Estimates, from a fitted model

# ML-estimated bulk modulus [GPa]; ML-estimated mean atomic volume [Å³]; ML-estimated linear expansion coefficient [×10⁻⁶ K⁻¹]; ML-estimated heat of formation [eV/atom]; ML-estimated shear modulus [GPa]
SrVGe2: 72 21.1 13.8 -0.49 45.3
Al0.21Ga0.79PO4 (C2221, orthorhombic): 26.8 13.42 15.5 -2.58 25.2
Pr3Te6As7: 49.8 27.1 14.3 -0.85 27.6
Pt0.8Cu0.2: 253 14.47 9.7 -0.04 75
BaCr6P4: 94 15.46 13.5 -0.60 62
NaSb12Co4: 90 22.5 13.2 -0.16 49.2
P4H4BrO6N: 18.3 13.39 25.1 -1.37 11.1
SNbMoW: 212 15.79 7.3 -0.45 85